To the reader: each result here is what a machine-learned model estimates the named functional would give, not a calculation or measurement. Some random noise has been added.

The value we adopt for the ML-estimated HSE06 defect binding energy (pair and separate parts all uncharged, positive means bound) of the nearest-neighbour pair of the H_i defect and the Zn interstitial in SiGe, ordered as zinc blende (the real alloy is random) is 1.2 eV.
Density functional theory with ML-estimated r2SCAN puts the segregation energy (final minus initial energy as the dopant leaves the semiconductor interior for the best interface site) for the H_i defect at the EuSi2/Si(001) interface (remark: an idealized interface) at about -1.7 eV.
Estimated film-substrate work of separation (including relaxation, with the impurity remaining on the surface where it is more stable) for the Pb(111)/β-YF3-type YF3(111) interface with Cl at a coverage of 1/3 ML (remark: this method failed a lab check: a work of adhesion's change between two substrates) (ML-estimated r2SCAN+rVV10): 0.4 J/m2.
Here the binding energy (drop in energy from two distant neutral defects to one neutral pair) for a single Ti atom replacing W adjacent to the Br_Se substitutional defect in bulk 2H-WSe2 is given by ML-estimated HSE06 as 1.8 eV.
Within the ML-estimated r2SCAN approximation, the energy of segregation (dopant at the optimal interface site minus dopant in the semiconductor) for an interface between amorphous La2O3 and Si(001) containing interstitial Sc (remark: an idealized interface; a learned potential made the glass) takes the value about -0.7 eV.
The ML-estimated r2SCAN number for the relaxed interfacial work of separation of the interface between Co(0001) and WSi2(001) (molybdenum disilicide structure) containing C at 0.67 monolayer coverage (remark: not checked against measurements) is 2.3 J/m2.
For C occupying one S site immediately neighbouring the As-on-S substitution in bulk 2H-MoS2, the defect binding energy (pair and separate parts all uncharged, positive means bound) at the ML-estimated HSE06 level of theory is 0.5 eV.
Applied to the Re2P/Si(001) heterointerface hosting an extra Cu atom between lattice sites (remark: an idealized interface), ML-estimated r2SCAN gives the interface segregation energy (lowest-energy interface site minus semiconductor bulk site) as -1.27 eV.
